Note: every value here is a machine-learned estimate of the named method's result; none was calculated or measured. Some random noise has been added.

The table lists the ML-estimated HSE06 hybrid DFT binding energy (positive if bound) for neutral defects for tungsten substituting for germanium complexed with the copper interstitial in zinc-blende Si₀.₅Ge₀.₅ (No. 216, ordered mixed crystal) as 2.2 eV.
Going by ML-estimated r2SCAN meta-GGA, the relaxed work of adhesion for Ti(0001) deposited over an amount of Mg equivalent to 0.83 ML on fluorite-type CaF2(111) (remark: not checked against measurements) should be 0.7 J/m².
For the Co_i-Co_i complex in rutile germania (P42/mnm, #136), the binding energy (neutral pair from neutral constituents, > 0 is attractive) expected from ML-estimated HSE06 hybrid DFT is -0.4 eV.
[ML-estimated r2SCAN+rVV10] The work of separation for In(101) on Ta-terminated ε-Fe2N-type Ta2N(0001) with O at a coverage of 1/2 ML where the two meet (remark: this method has passed no lab check, and failed one on pairs that react) is 1.5 J/m².
